Estimated by a model fitted to DFT

Q: What does surrogate r2SCAN meta-GGA give for diffusion of the Cr_{Si}-V_{Si} complex in SiC (P63mc) (4H, 1+ charge state)?
A: The migration barrier is 5.61 eV.

Task: estimate the ML-predicted HSE06 hybrid DFT result for Lu on Hf's site next to Ti on Hf's site in HfO2 (Pca21).
Answer: binding energy (positive if they attract) (Fermi level at the conduction band's bottom) -0.26 eV